Estimates, from a fitted model

Columns: ML-estimated volume per atom [Å³/atom]; ML-estimated bulk modulus [GPa]; ML-estimated enthalpy of formation [eV atom⁻¹]; ML-estimated room-temperature thermal conductivity [W m⁻¹ K⁻¹]
Nd2SiSeO4 | 15.34 114 -3.31 2.31
P3Te2 | 25.9 21.5 -0.03 2.75
C2Ru | 9.11 318 0.26 67
Dy6CuSi3B6H2O26 | 10.37 145 -3.08 3.15
Ti23H12Te4NO6F3 | 11.66 132 -1.42 2.77
Pt7In16Lu2 | 20.7 103 -0.56 24.5
BiSb2O2F14 | 15.20 15.3 -1.93 1.30
K5GeSb3 | 36.5 17.2 -0.49 0.89
Sn4SCl6 | 26.7 25.1 -1.01 0.58
Ga2Li2CsB3O9 | 12.43 46.8 -2.52 2.76
Bi3Tm5 | 28.0 64 -0.83 4.99
LiHoSe2O6 | 13.95 48.8 -1.99 1.64
LiYSn2 | 23.0 55 -0.66 22.3
C3IN2O | 17.48 10.5 0.15 2.11
Y2LiKF8 | 13.37 67 -4.04 3.28
Cu3Ir4O12Sr | 10.64 229 -1.11 4.45
CdFeH4ClO6 (Cmcm, #63) | 11.01 44.4 -0.97 1.66
Nd3ONSe0.75S1.25 | 21.4 81 -2.58 2.35
Mo3TiMgO12 | 15.13 57 -2.34 2.24
IrKSr3O6 | 15.02 97 -2.34 2.00
Tl3GeBr5 (P2_12_12_1, #19) | 32.9 16.7 -0.81 0.303
LiH6Ru2PO3Se | 11.23 35.6 -0.94 1.59
AgBaBO3 | 14.96 67 -2.31 1.45
Sr4Sb3 | 35.1 37.9 -1.15 0.96
CsZr6CoBr14 | 28.0 25.1 -1.59 0.96
AuNa3O3 | 14.35 46.9 -1.25 2.18
Mn3Gd4O10 | 12.19 164 -3.09 2.69
Cs2S4O13 (P2_1/c, #14) | 17.45 13.7 -1.66 1.39
DySiAu | 19.79 108 -0.84 6.9
Be3LaP3 | 15.98 88 -0.82 6.4
Fe2SbO5 | 11.16 179 -1.63 7.9
Mn2Li4Sb2O7F6 | 10.61 88 -2.42 2.53